formula	theory	remark	φ_Bn [eV]
Ir(111)/1L PbI₂ contact	ML-r2SCAN+rVV10 with HSE06 band edges	this method failed a lab check	0.38
Sn(100)/1L antimonene contact	ML-r2SCAN+rVV10 with HSE06 band edges	this method failed a lab check	0.74
NiAl(110)/1L BiOCl contact	ML-r2SCAN+rVV10 with HSE06 band edges	this method failed a lab check	-0.01
IrTe₂/1L HfSe₂ contact	ML-r2SCAN+rVV10 with HSE06 band edges	this method failed a lab check	0.30
Bi(011̄2)/1L ZrSe₂ contact	ML-r2SCAN+rVV10 with HSE06 band edges	this method failed a lab check	0.24
WSi₂(110)/1L ZrNCl contact	ML-r2SCAN+rVV10 with HSE06 band edges	this method failed a lab check	0.14
monolayer WS2 on Mg(10-10)	ML-r2SCAN+rVV10 with HSE06 band edges	this method failed a lab check	0.39
W(100)/1L PdSe₂ contact	ML-r2SCAN+rVV10 with HSE06 band edges	this method failed a lab check	1.27
HfTe₂/1L MoTe₂ contact	ML-r2SCAN+rVV10 with HSE06 band edges	this method failed a lab check	1.10
Tl(0001)/1L BiOCl contact	ML-r2SCAN+rVV10 with HSE06 band edges	this method failed a lab check	-0.42
NiAl(110)/1L WSi₂N₄ contact	ML-r2SCAN+rVV10 with HSE06 band edges	this method failed a lab check	1.64
HfTe₂/1L SnSe contact	ML-r2SCAN+rVV10 with HSE06 band edges	this method failed a lab check	1.44
As(0001)/1L PtS₂ contact	ML-r2SCAN+rVV10 with HSE06 band edges	this method failed a lab check	0.43
monolayer InSe on Ca2N	ML-r2SCAN+rVV10 with HSE06 band edges	this method failed a lab check	0.37
monolayer WSSe (S side down) on Ru(10-11)	ML-r2SCAN+rVV10 with HSE06 band edges	this method failed a lab check	0.74
Td-MoTe₂/1L GeS contact	ML-r2SCAN+rVV10 with HSE06 band edges	this method failed a lab check	1.64
monolayer PbI2 on Co(0001)	ML-r2SCAN+rVV10 with HSE06 band edges	this method failed a lab check	-0.04
monolayer PbI2 on Rh(110)	ML-r2SCAN+rVV10 with HSE06 band edges	this method failed a lab check	0.86
Pt(100)/1L ZrNCl contact	ML-r2SCAN+rVV10 with HSE06 band edges	this method failed a lab check	0.51
V(110)/1L SnS contact	ML-r2SCAN+rVV10 with HSE06 band edges	this method failed a lab check	0.94
Os(0001)/1L ZrSe₂ contact	ML-r2SCAN+rVV10 with HSE06 band edges	this method failed a lab check	0.39
AuIn₂(111)/1L GaS contact	ML-r2SCAN+rVV10 with HSE06 band edges	this method failed a lab check	0.60
ZrC(100)/1L PdSe₂ contact	ML-r2SCAN+rVV10 with HSE06 band edges	this method failed a lab check	0.86
monolayer WSSe (Se side down) on Ir(100)	ML-r2SCAN+rVV10 with HSE06 band edges	this method failed a lab check	1.12